Approximate values: calculated results with some random noise added.

Here the E_bind of the vacancy-impurity complex (attractive if > 0) for diffusion of the W_Ta-V_Ta complex in elemental tantalum (Im-3m, no. 229, bcc) is given by approximate r2SCAN meta-GGA as about 0.14 eV.
Going by approximate r2SCAN meta-GGA, the E_bind of the vacancy-impurity complex (attractive if > 0) for diffusion of the Cu_Ni-V_Ni complex in nickel should be about 0.04 eV.
According to approximate r2SCAN meta-GGA, the E_bind of the vacancy-impurity complex (attractive if > 0) for diffusion of the Al_Ag-V_Ag complex in metallic silver equals about 0.1 eV.
At the approximate r2SCAN meta-GGA level, the E_bind of the vacancy-impurity complex (attractive if > 0) for diffusion of the Pt_W-V_W complex in wolfram is about 0.86 eV.
The short answer is that the approximate r2SCAN meta-GGA E_bind of the vacancy-impurity complex (attractive if > 0) for Nb migration by the vacancy mechanism in Cu (Fm-3m, fcc, on Cu's site, paired with a vacancy of Cu) is 0.1 eV.
Estimated E_bind of the vacancy-impurity complex (attractive if > 0) for Mn migration by the vacancy mechanism in W (Im-3m, bcc, on W's site, paired with a vacancy of W) (approximate r2SCAN meta-GGA): 0.2 eV.
For the E_bind of the vacancy-impurity complex (attractive if > 0) for In migration by the vacancy mechanism in Ni (Fm-3m, fcc, on Ni's site, paired with a vacancy of Ni), the approximate r2SCAN meta-GGA value is 0.43 eV.
Evaluating the E_bind of the vacancy-impurity complex (attractive if > 0) for diffusion of the Co_Ta-V_Ta complex in elemental tantalum (Im-3m, no. 229, bcc) with approximate r2SCAN meta-GGA gives 0.4 eV.
For a system consisting of diffusion of the Au_Pt-V_Pt complex in platinum, the approximate r2SCAN meta-GGA E_bind of the vacancy-impurity complex (attractive if > 0) is -0.1 eV.
